Output of a DFT surrogate for real and hypothetical materials (not simulated directly)

[ML-r2SCAN] Sc3Bi in Pm-3m, (110) surface: surface energy = 1.02 J/m²